Rough figures, taken from calculations and perturbed at random.

Within approximate r²SCAN, the E$_{seg}$ (from bulk Ge) for the F interstitial at the interface between Si$_{0.5}$Ge$_{0.5}$ and the Ge(001) substrate (areal density 1.55 × 10¹⁴ cm⁻²) (remark: the alloy is an ordered stand-in) comes to -0.26 eV.
According to approximate r²SCAN, the E$_{seg}$ (from bulk Ge) for Te_Ge or Te_Si at the Ge/Si$_{0.25}$Ge$_{0.75}$(001) heterointerface (areal density 0.79 × 10¹⁴ cm⁻²) (remark: the alloy is an ordered stand-in) equals -0.06 eV.
Approximate r²SCAN puts the bulk-to-interface segregation energy ΔE$_{seg}$ (Si$_{0.75}$Ge$_{0.25}$ bulk reference) for C in place of Ge or Si at the interface of Si0.75Ge0.25 on Si(110) (1.19×10¹⁴ per cm²) (remark: the alloy is an ordered stand-in) at -0.07 eV.
Going by approximate HSE, the bulk-to-interface segregation energy ΔE$_{seg}$ (Al$_{0.25}$Ga$_{0.75}$N bulk reference) for iron substituted for aluminum or gallium at the interface between Al$_{0.25}$Ga$_{0.75}$N and the GaN(0001) substrate (areal density 2.85 × 10¹⁴ cm⁻²) should be about -0.04 eV.
Within the approximate r²SCAN approximation, the E$_{seg}$ (from bulk Ge) for Te substituting for Ge or Si at the interface between Si$_{0.5}$Ge$_{0.5}$ and the Ge(001) substrate (areal density 0.78 × 10¹⁴ cm⁻²) (remark: the alloy is an ordered stand-in) takes the value about -0.16 eV.
The approximate HSE value of the E$_{seg}$ (from bulk Si) for tin occupying germanium or silicon sites at the interface of silicon grown on (001)-oriented Si$_{0.75}$Ge$_{0.25}$ (areal density 1.66 × 10¹⁴ cm⁻²) (remark: the alloy is an ordered stand-in) is about -0.04 eV.
The entry for Zn substituting for Ge or Si at the interface between Si$_{0.5}$Ge$_{0.5}$ and the Ge(001) substrate (areal density 0.78 × 10¹⁴ cm⁻²) (remark: the alloy is an ordered stand-in) records the approximate r²SCAN E$_{seg}$ (from bulk Ge) as 0.05 eV.
For the bulk-to-interface segregation energy ΔE$_{seg}$ (GaP bulk reference) of the Cu interstitial at the interface between GaP and the Si(001) substrate (areal density 1.69 × 10¹⁴ cm⁻²), approximate HSE yields -0.76 eV.
The bulk-to-interface segregation energy ΔE$_{seg}$ (In$_{0.5}$Ga$_{0.5}$As bulk reference) that approximate r²SCAN assigns to zinc substituted for gallium or indium at the interface between In$_{0.5}$Ga$_{0.5}$As and the InP(001) substrate (areal density 1.43 × 10¹⁴ cm⁻²) is 0.05 eV.
This section concerns S_Ge or S_Si at the Ge/Si$_{0.25}$Ge$_{0.75}$(001) heterointerface (areal density 1.59 × 10¹⁴ cm⁻²) (remark: the alloy is an ordered stand-in), whose bulk-to-interface segregation energy ΔE$_{seg}$ (Si$_{0.25}$Ge$_{0.75}$ bulk reference) in approximate r²SCAN is about -0.1 eV.
What does approximate HSE give for the bulk-to-interface segregation energy ΔE$_{seg}$ (In$_{0.25}$Ga$_{0.75}$As bulk reference) of the In$_{0.25}$Ga$_{0.75}$As/GaAs(001) heterostructure with an interfacial As atom replaced by Sb (areal density 1.56 × 10¹⁴ cm⁻²)? about 0.0 eV.
For reference, the approximate r²SCAN E$_{seg}$ (from bulk Si) for Pb incorporated on Ge or Si sites at the boundary between the Si$_{0.75}$Ge$_{0.25}$ layer and the underlying Si(001) (areal density 0.84 × 10¹⁴ cm⁻²) (remark: the alloy is an ordered stand-in) is about 0.03 eV.
For the bulk-to-interface segregation energy ΔE$_{seg}$ (GaN bulk reference) of the Al$_{0.25}$Ga$_{0.75}$N/GaN(0001) heterostructure with an interfacial N atom replaced by C (areal density 2.85 × 10¹⁴ cm⁻²), approximate HSE yields about 0.00 eV.
